{"compound": "ordered Mg₀.₇₅Hg₀.₂₅GeO₃", "space_group": "P1", "method": "ML-r2SCAN shifted to the HSE06 gap", "lowest photon energy with direct absorption coefficient α_dir ≥ 1 μm⁻¹ [eV]": 4.02}